# Neural-network predictions for known or invented materials (not simulated directly)

Calculations on a Sb₃Ti/amorphous SiO₂ gate stack with ML-r2SCAN (remark: a learned potential made the glass) yield a rigid work of separation of 0.1 J m⁻².